Estimated by a model fitted to DFT

## monoclinic hafnium dioxide, Fe-W pair (Feᵢ–W_Hf)
ML-estimated HSE06 results
binding energy (positive if they attract) (Fermi level at the host's own trapped hole's level): -1.81 eV

## 3C-silicon carbide (F4̄3m), K-Al pair (Kᵢ–Al_C)
estimated HSE06 results
binding energy (positive if they attract) (Al_C(+1) + K_i(+1) → Al_C–K_i(+2)): 0.14 eV